Estimates from a network trained on simulations for possibly hypothetical materials (not calculations):

With ML-r2SCAN, we obtain for Sr3Mg7Sn4 (C2/m) a plasma energy of 2.18 eV.